ML estimates for real and hypothetical materials (not calculations)

We ran ML-DFT-r2SCAN on the neutral v_Ag defect in GaAgSi (#216) (silver-rich environment) and found that its defect formation energy is 0.23 eV. We ran ML-r2SCAN+rVV10 on the neutral v_S defect in KAg2SbS3 (#2) (sulfur-rich environment) and found that its defect formation energy is 1.60 eV.